Cmcm InI(010) on R-3m YOF(0001)
functional: ML-r2SCAN+rVV10
remark: this method failed a lab check
ideal work of separation: 0.27 J/m2

LaLu$_{3}$S$_{6}$ [P2$_{1}$/m]
functional: ML-r2SCAN
r2SCAN-BTE orientationally averaged lattice thermal conductivity at 300 K in the isotopically pure limit: 3.5 W/(m·K)

TcFe15Sn16As24N8 [P1]
functional: ML-r2SCAN
bulk modulus B$_{0}$: 68 GPa

melt-quenched amorphous aluminum yttrium silicon boron oxide (Al$_{0.54}$Y$_{0.21}$Si$_{0.2}$B$_{0.05}$O$_{1.6}$)
functional: ML-r2SCAN+rVV10
remark: a learned potential made the glass
material density: 3.41 g/cm^3

amorphous S56Ge25W19 oxide
functional: ML-r2SCAN
remark: a learned potential made the glass
static dielectric constant: 7.02

TaBe3Cd3IrRhO12 [P3m1]
functional: ML-r2SCAN
modulus of rigidity: 68 GPa

Zr$_{2}$ZnP [P2$_{1}$/m], (110) slab
functional: ML-r2SCAN
vacuum work function: 3.95 eV

1L Sb$_{2}$Te$_{3}$/Bi(0001)
functional: ML-r2SCAN+rVV10 with HSE06 band edges
remark: this method failed a lab check
electron Schottky barrier: -0.25 eV

Mg$_{4}$Pd$_{5}$Sn [Pc]
functional: ML-r2SCAN
Drude plasma energy ħΩ_p: 5.73 eV

Ba(110) on LaInO3(100) (orthorhombic perovskite structure)
functional: ML-r2SCAN+rVV10
remark: this method failed a lab check
ideal work of separation: 1.82 J/m2

C$_{2}$H$_{4}$B$_{2}$La$_{2}$ [C2/c], neutral Va$_\text{B}$ center, B-rich
functional: ML-r2SCAN+rVV10
ΔE$_{f}$: 2.03 eV

RbPu$_{2}$O$_{6}$ [Fd$\bar{3}$m]
functional: ML-HSE06
predicted electronic band gap: 0.53 eV